Approximate values from a learned model for possibly hypothetical materials (not first-principles results):

ML-r2SCAN+rVV10 with HSE06 band edges run on Nb(110) on Y2Si2O7(111) (thortveitite structure) finished: Schottky barrier to the conduction band = 1.9 eV
ML-r2SCAN+rVV10 with HSE06 band edges run on Na(110) on CdF2(111) (fluorite structure) finished: Schottky barrier to the conduction band = -0.2 eV
ML-r2SCAN+rVV10 with HSE06 band edges run on Pb(001)/β-YF3-structured YF₃(010) stack finished: Schottky barrier to the conduction band = 3.5 eV
ML-r2SCAN+rVV10 with HSE06 band edges run on Li(110)/rutile-structured ZnF₂(110) stack finished: Schottky barrier to the conduction band = 0.5 eV
ML-r2SCAN+rVV10 with HSE06 band edges run on Sb(0001)/bixbyite-structured Y₂O₃(110) stack finished: Schottky barrier to the conduction band = 3.2 eV
ML-r2SCAN+rVV10 with HSE06 band edges run on Pd(001)/wolframite-structured ZnWO₄(010) stack finished: Schottky barrier to the conduction band = 1.0 eV
ML-r2SCAN+rVV10 with HSE06 band edges run on CuAu(101)/orthorhombic perovskite-structured SrHfO₃(001) stack finished: Schottky barrier to the conduction band = 2.5 eV
ML-r2SCAN+rVV10 with HSE06 band edges run on Os(0001)/lithium niobate-structured LiTaO₃(101̄0) stack finished: Schottky barrier to the conduction band = 1.7 eV
ML-r2SCAN+rVV10 with HSE06 band edges run on Na(110)/lithium niobate-structured LiNbO₃(112̄0) stack finished: Schottky barrier to the conduction band = 0.3 eV
ML-r2SCAN+rVV10 with HSE06 band edges run on Mg(0001)/B-type pentoxide-structured Nb₂O₅(111) stack finished: Schottky barrier to the conduction band = 0.3 eV
ML-r2SCAN+rVV10 with HSE06 band edges run on CuAu(101)/orthorhombic perovskite-structured YAlO₃(001) stack finished: Schottky barrier to the conduction band = 3.8 eV
ML-r2SCAN+rVV10 with HSE06 band edges run on Au(111)/rock salt-structured NaCl(110) stack finished: Schottky barrier to the conduction band = 3.6 eV